Surrogate-model predictions

## Ru (0001) coating on HfSiO4 (101)
estimated r2SCAN+rVV10 results
remark: this method failed a lab check: a work of adhesion's change between two substrates
reversible work per unit area to separate the interface into two free surfaces: 1.4 J m-2